Wherever a method is named below, the value is a machine-learned estimate of what it would give, not a calculation or measurement. Some random noise has been added.

Evaluating the neutral binding energy (referenced to the two isolated neutral defects, positive if pairing is favoured) for an interstitial Zr atom in the first coordination shell of Sn at a site normally held by Al in Al2O3 (R-3c) with ML-predicted HSE06 gives about 1.5 eV.
The value we adopt for the ML-predicted HSE06 binding energy of substitutional Ga on the Ca site with an extra Al atom between lattice sites as its nearest neighbour in CaF2 (Fm-3m) (remark: all defects neutral) is about 2.41 eV.
The neutral binding energy (referenced to the two isolated neutral defects, positive if pairing is favoured) that ML-predicted HSE06 assigns to the Ni-on-B substitution next to a single Cu interstitial in zinc-blende BAs is about 1.19 eV.
System: one Zn atom in place of a host Ce atom next to one Pt atom in an interstitial position in CeO2; functional: ML-predicted HSE06; binding energy (energy released when two neutral defects form a neutral pair): about 5.5 eV.
Modelling the Sb-on-Ga substitution and an empty As lattice site in adjacent positions in the InGaAs2 (P-4m2) lattice with ML-predicted HSE06, one finds that the neutral-pair binding energy is 2.28 eV.
ML-predicted HSE06 | the nearest-neighbour pair of a single H atom replacing S and one Nb atom in an interstitial position in zinc-blende ZnS | defect binding energy (pair and separate parts all uncharged, positive means bound) | 3.23 eV
In the case of the B_i defect immediately neighbouring one B atom in an interstitial position in bixbyite Sc2O3, the binding energy (energy released when two neutral defects form a neutral pair) from ML-predicted HSE06 is 1.03 eV.
In the case of the O vacancy as a nearest neighbour of one Cd atom in place of a host Zr atom in zircon, ZrSiO4, the defect binding energy (pair and separate parts all uncharged, positive means bound) from ML-predicted HSE06 is 6.2 eV.
Result for a complex of the Ga_Mo substitutional defect and one B atom in place of a host Mo atom at nearest-neighbour separation in monolayer MoSe2 (remark: all defects neutral), ML-predicted HSE06 level, pair binding energy: 1.5 eV.
We report the ML-predicted HSE06 pair stabilization energy (energy saved by combining two neutral defects into a neutral complex) for the nearest-neighbour pair of one Sb atom in place of a host Te atom and a single Li interstitial in zinc-blende ZnTe as 2.3 eV.
Within ML-predicted HSE06, the defect-defect binding energy for ZnTe (F-43m) containing As occupying one Te site and a vacancy on the Zn sublattice as nearest neighbours (remark: all defects neutral) comes to -0.09 eV.
Modelling the nearest-neighbour pair of a single Ga atom replacing Mo and Ca occupying one Mo site in monolayer MoSe2 (remark: all defects neutral) with ML-predicted HSE06, one finds that the pairwise binding energy is 1.1 eV.
